| formula | symmetry | system | functional | remark | result |
|---|---|---|---|---|---|
| CaCoO2(001) surface | Cmcm, #63 | - | ML-RPBE | - | adsorption energy of O by RPBE 1.03 eV |
| a-Sn0.14Si0.43P0.11S0.32 | - | - | ML-r²SCAN with HSE06's shift | a learned potential made the glass; this method failed a lab check | estimated Tauc gap 1.20 eV |
| Mg8Ag9GeIr4 | P4/mmm, #123 | - | ML-r²SCAN | - | plasma frequency 4.94 eV |
| Cu2AlGaSe4 | I-4 | Sn on Al's site, in the growth that favours it most | ML-r²SCAN with HSE06 band edges | further charges may be stable | formation energy with Fermi level in mid gap 0.81 eV |
| Sm8CuP16Au7 | Imm2, #44 | - | ML-HSE | 4f levels left out | estimated band gap 0.00 eV |
| FeSc(BO3)2(21-31) surface | R-3, #148 | - | ML-r²SCAN | - | ionization potential 6.71 eV |
| a-SiGaTiOxNy (Si:Ga:Ti = 80:16:4, O:N = 83:17) | - | - | ML-r²SCAN | a learned potential made the glass | estimated gap with tail states 2.81 eV |
| monolayer BiOCl on V(110) | - | - | ML-r²SCAN+rVV10 with HSE06 band edges | this method failed a lab check | electron barrier -0.06 eV |